Rough figures, taken from calculations and perturbed at random.

Next is germanium incorporated on aluminum, gallium or indium sites at the interface between In0.5Al0.5As and the In0.5Ga0.5As(001) substrate (1.44×10¹⁴ cm⁻²), where approximate HSE puts the partition energy (inside In0.5Al0.5As less inside In0.5Ga0.5As) at about 0.15 eV.
Result for diffusion of interstitial Zr in zinc monoxide (#186, wurtzite, q = +4) (remark: In r2SCAN another form that isn't compact lies up to 0.4 eV below the one that the barrier counts from), approximate r²SCAN level, upper bound on the migration barrier (in all three dimensions): about 1.29 eV.
Turning to the (Y_Hf + S_O) complex in baddeleyite-type hafnium(IV) oxide (remark: a level of S_O–Y_Hf may be missing), the approximate HSE binding energy (positive if they attract) (between neutral defects) amounts to 1.49 eV.
Approximate HSE puts the binding energy (positive if they attract) (between neutral defects) for the (v_P + S_P) complex in zinc-blende indium monophosphide (#216) (remark: the host may rearrange around S_P–v_P(0)) at 0.82 eV.
The hole barrier that approximate r2SCAN with HSE06 band edges assigns to Ni2Si on BeTe(001) (remark: this method failed a lab check: a barrier's change between two contacts on one III–V crystal; this method failed a lab check: a barrier's change between two nitrides or other such compounds on Si or Ge) is 0.1 eV.
The approximate PBE0 functional places the transition level above valence band (+5/+3) for the (S_O + F_O) complex in beta-gallium sesquioxide (#12) (remark: the host may rearrange around F_O–S_O(+5); F_O–S_O(+5) may not be converged) at 0.98 eV.
